Estimated by a model fitted to DFT

crystal & method & remark & interface separation energy [J/m^2] \\
\hline
α-W(110)/orthorhombic Fe$_3$Al$_2$Si$_4$(021) interface & surrogate r²SCAN+rVV10 & - & 4.73 \\
hexagonal Tm(10$\bar{1}$1)/tetragonal MgSiAs$_2$(110) interface & surrogate r²SCAN+rVV10 & this method failed a lab check: work of separation & 2.5 \\
orthorhombic SiSe$_2$(110)/orthorhombic SrHfO$_3$(010) interface & surrogate r²SCAN+rVV10 & - & 0.38 \\
Mn5Si3-type Y$_5$Si$_3$(0001)/fcc Au(110) interface & surrogate r²SCAN+rVV10 & - & 3.77 \\
trigonal Ni$_2$In$_3$(0001)/rhombohedral As(0001) interface & surrogate r²SCAN+rVV10 & - & 0.69 \\
hcp Os(10$\bar{1}$0)/cubic CsPbBr$_3$(110) interface & surrogate r²SCAN+rVV10 & this method failed a lab check: work of separation & 0.99 \\
Fm-3m NiSi2(111) on Pm-3m TmIn3(110) & surrogate r²SCAN+rVV10 & - & 1.85 \\
NaCl-type HoS(100)/orthorhombic La$_3$TaO$_7$(100) interface & surrogate r²SCAN+rVV10 & this method failed a lab check: work of separation & 1.01 \\